## I41/amd Sn(110) on I4/mmm Cs2HgO2(001)
ML-r2SCAN+rVV10 with HSE06 band edges results
remark: this method failed a lab check
electron Schottky barrier: 2.58 eV

## Mg-Si-Al-O glass (cation ratio Mg:Si:Al = 48:28:24)
ML-r2SCAN meta-GGA results
remark: a learned potential made the glass
energy of formation: -2.97 eV atom⁻¹

## C₂₄H₁₆N₂ (space group Cm)
ML-r2SCAN meta-GGA results
formation energy: 0.06 eV atom⁻¹

## (110) Ga₂ZnSiO₆ surface (space group P1)
ML-r2SCAN meta-GGA results
ionisation energy: 7.34 eV

## (100) AgZr₂H₃ surface (space group P4/nmm)
ML-r2SCAN meta-GGA results
surface energy: 1.59 J/m^2

## (101̄1) GaNiLa₃S₇ surface (space group P6₃)
ML-r2SCAN meta-GGA results
surface energy: 0.73 J/m^2

## (101̄) Pb₃Al₃La₅O₁₈ surface (space group P1̄)
ML-r2SCAN meta-GGA results
ionisation energy: 5.95 eV

## Mg in Ag at 800 K
ML-r2SCAN meta-GGA results
GB segregation free energy: -0.13 eV

## HfS₃(001) contacted by Li(100)
ML-r2SCAN+rVV10 with HSE06 band edges results
remark: this method failed a lab check
electron Schottky barrier: 0.10 eV

## interface between Er₅Si₃ and Si(111), with Bi segregation
ML-r2SCAN with HSE06 band edges results
remark: this method failed a lab check; 4f levels left out
electron Schottky barrier: 0.30 eV

## Ca₃Li₂N₆ (space group Pmma)
ML-DFT (PBEsol) results
shear modulus G: 41.6 GPa

## Bi₃PPt₃ (space group C2/m)
ML-PBEsol+SOC results
electron-phonon resistivity at 300 K: 43.1 micro-ohm cm

## Bi₂AsS₂ (space group C2/m)
ML-r2SCAN+rVV10 results
hole effective mass: 0.35 mₑ

## Mo₃Cr₂LiO₁₂ (space group P1̄)
ML-r2SCAN+U results
shear modulus G: 34.1 GPa

## interface between Mo₂C and In₂AsP(110)
ML-r2SCAN with HSE06 band edges results
remark: this method failed a lab check
electron Schottky barrier: -0.20 eV

## Fr4Np3Si4O17 (space group C2/m)
ML-r2SCAN+U results
formation energy: -3.03 eV atom⁻¹

## Ca₄Sn₁₉ (space group P4₂/nmc)
ML-r2SCAN meta-GGA results
K_0: 43.6 GPa

## V5ON4 (space group Immm), N and O on each other's sites, charge: 0
ML-r2SCAN meta-GGA results
site-exchange energy for two neighboring atoms: -0.19 eV

## Sb₃Se₄ (space group Cmmm)
ML-r2SCAN meta-GGA results
electron-phonon resistivity at 300 K: 70 micro-ohm cm

## NaScS2 (space group P63/mmc)
ML-r2SCAN+rVV10 results
average lattice thermal conductivity κ_L at 300 K without isotope scattering (Boltzmann transport equation, r2SCAN): 5.8 W m-1 K-1

## AlP(110) on a cubic CuI(110) substrate
ML-r2SCAN+rVV10 results
remark: this method failed a lab check
work of separation: 0.76 J/m^2

## amorphous SiO2/HfO2 with an oxide layer of Ge, at 3.6×10¹⁴ cations/cm²
ML-r2SCAN meta-GGA results
remark: a learned potential made the glass; this method failed a lab check; the HfO2 is largely crystalline
threshold voltage shift: -0.060 V

## (112) Pd₆MnZr surface (space group P4/mmm)
ML-r2SCAN meta-GGA results
work function φ: 4.59 eV

## amorphous Hf0.7Ga0.3O1.85 on Ge
ML-r2SCAN with hybrid band edges results
remark: a learned potential made the glass; this method failed a lab check
electron injection barrier: 2.31 eV